{"formula": "zinc vanadium oxide (ZnV4O11)", "sg": "P21/c", "xc": "ML-r2SCAN shifted to the HSE06 gap", "birefringence at 589 nm": 0.16}
{"formula": "lead indium iodide (PbInI3)", "sg": "R-3", "xc": "ML-r2SCAN+rVV10 shifted to the HSE06 gap", "birefringence at 589 nm": 0.08}